Surrogate-model predictions.

C6H6ClNO2Se [Cc] by ML-r2SCAN+rVV10 => m$_h$* 6.5 mₑ
CeSr$_2$O$_4$ [Pbam, no. 55] by ML-r2SCAN => m$_h$* 4.0 mₑ
GaCuF$_5$ [C2/c, no. 15] by ML-r2SCAN => m$_h$* 13.9 mₑ
RhCoNaF$_6$ [P312, no. 149] by ML-r2SCAN+U => m$_h$* 19.2 mₑ